Surrogate-model predictions

{"compound": "monoclinic HfO2", "system": "Mn interstitial with the Hf vacancy as its nearest neighbour", "method": "ML-estimated HSE06", "remark": "shallow levels aren't counted", "thermodynamic charge transition level (+1/-1) from the valence band [eV]": 1.95}
{"compound": "wurtzite AlN", "space_group": "P63mc", "system": "Mn_i interstitial beside In at an Al site", "method": "surrogate HSE06", "remark": "shallow levels aren't counted", "transition level above valence band (+1/0) [eV]": 3.22}